Task: estimate the ML-DFT-r2SCAN result for V2In2FeAsO12 (P-1).
Answer: rate of change of the band gap with pressure 3 meV/GPa